Estimated by a model fitted to DFT

Crystal & Functional & Remark & Work per unit area to separate the interface into two free surfaces [J m⁻²] \\
\hline
tetragonal Sn(100)/cubic Y$_2$O$_3$(110) interface & ML-predicted r2SCAN+rVV10 & this method failed a lab check: work of separation & 0.8 \\
tetragonal Ta$_2$B(001)/cubic Co$_2$MnGa(110) interface & ML-predicted r2SCAN+rVV10 & - & 4.8 \\
monoclinic CuAl(001)/W(110) [Im-3m] interface & ML-predicted r2SCAN+rVV10 & - & 4 \\
cubic Au(110)/tetragonal Mo$_5$Ge$_3$(110) interface & ML-predicted r2SCAN+rVV10 & - & 3.1 \\
tetragonal Ni$_3$P(110)/TaN(10-10) [P-6m2] interface & ML-predicted r2SCAN+rVV10 & - & 1.7 \\
Fd-3m Ti2C(100) on I-42m Cu2ZnSiTe4(001) & ML-predicted r2SCAN+rVV10 & this method failed a lab check: work of separation & 1.7 \\
Pnma TiSi(210) on R-3c Al2O3(01-12) & ML-predicted r2SCAN+rVV10 & this method failed a lab check: work of separation & 1.4 \\
hexagonal Ti$_3$Al(10-10)/hexagonal MoS$_2$(0001) interface & ML-predicted r2SCAN+rVV10 & this method failed a lab check: work of separation & 2 \\
hexagonal Hf(10-10)/cubic CdS(110) interface & ML-predicted r2SCAN+rVV10 & this method failed a lab check: work of separation & 2.4 \\
hexagonal NbSe$_2$(0001)/cubic YPd$_3$(111) interface & ML-predicted r2SCAN+rVV10 & - & 2 \\
cubic CdSe(100)/cubic HfPdSn(100) interface & ML-predicted r2SCAN+rVV10 & - & 1.9 \\
trigonal Ta$_2$N(10-10)/cubic Cu(110) interface & ML-predicted r2SCAN+rVV10 & - & 3.3 \\
Fm-3m NbC(100) on Pm-3n Nb3Au(100) & ML-predicted r2SCAN+rVV10 & - & 3.2 \\
cubic ScS(100)/cubic Co(100) interface & ML-predicted r2SCAN+rVV10 & - & 2.1 \\
cubic ScAs(100)/orthorhombic CaCl$_2$(110) interface & ML-predicted r2SCAN+rVV10 & this method failed a lab check: work of separation & 0.5 \\
rhombohedral B$_6$O(01-12)/orthorhombic LaBO$_3$(101) interface & ML-predicted r2SCAN+rVV10 & - & 1.5 \\
hexagonal Ru$_7$B$_3$(0001)/cubic ZrO$_2$(111) interface & ML-predicted r2SCAN+rVV10 & this method failed a lab check: work of separation & 2 \\
film of TiAl3(112) [I4/mmm] on Cu2ZnGeS4(001) [I-42m] & ML-predicted r2SCAN+rVV10 & this method failed a lab check: work of separation & 1.5 \\
orthorhombic LiC(101)/tetragonal CuGaS$_2$(101) interface & ML-predicted r2SCAN+rVV10 & - & 0.5 \\
Pm-3m SmRh(111) on I4/mmm VNi3(101) & ML-predicted r2SCAN+rVV10 & - & 4.1 \\
Pm-3m NdHg(100) on Fm-3m ZrN(100) & ML-predicted r2SCAN+rVV10 & - & 1.9 \\
hexagonal La(0001)/orthorhombic TaNi$_3$(100) interface & ML-predicted r2SCAN+rVV10 & - & 3.2 \\
I41/amd YSi2(101) on Fm-3m HgPo(100) & ML-predicted r2SCAN+rVV10 & - & 1.4 \\
P63/mmc Cr2AlC(10-10) on P4mm PbTiO3(210) & ML-predicted r2SCAN+rVV10 & this method failed a lab check: work of separation & 1.5 \\